# Output of a DFT surrogate

Crystal & Theory & Remark & Result \\
\hline
Cd$_{0.625}$Hg$_{0.375}$Se–Ga$_{0.625}$Al$_{0.375}$As heterointerface on InP(110) & ML-HSE06+SOC & this method failed a lab check & conduction band offset of Al$_{0.375}$Ga$_{0.625}$As with respect to Hg$_{0.375}$Cd$_{0.625}$Se 0.80 eV \\
In$_{0.6875}$Ga$_{0.3125}$As$_{0.3125}$P$_{0.6875}$–GaSb$_{0.125}$As$_{0.875}$ heterointerface on AlAs(001) & ML-HSE06+SOC & this method failed a lab check & conduction band offset of GaAs$_{0.875}$Sb$_{0.125}$ with respect to In$_{0.6875}$Ga$_{0.3125}$As$_{0.3125}$P$_{0.6875}$ 0.12 eV \\
Ga$_{0.75}$Al$_{0.25}$N–AlAs heterointerface on GaN(10$\bar{1}$0) & ML-HSE06+SOC & this method failed a lab check & conduction band offset of AlAs with respect to Al$_{0.25}$Ga$_{0.75}$N -0.11 eV \\
Ga$_{0.25}$In$_{0.75}$As–InP$_{0.125}$As$_{0.875}$ heterointerface on InAs(001) & ML-HSE06+SOC & this method failed a lab check & conduction band offset of InAs$_{0.875}$P$_{0.125}$ with respect to In$_{0.75}$Ga$_{0.25}$As 0.05 eV \\